crystal, space group, functional, r²SCAN orientation-averaged coefficient of linear thermal expansion at room temperature [×10⁻⁶ K⁻¹]
TlAsS3, C2/m, "ML-r²SCAN+rVV10, quasi-harmonic to first order", 26.6